## Ca2O9RhSi2Y (Pbam)
ML-r2SCAN results
shear modulus μ: 74 GPa

## AsBaO6Pd (P3m1)
ML-r2SCAN results
predicted band gap: 0.00 eV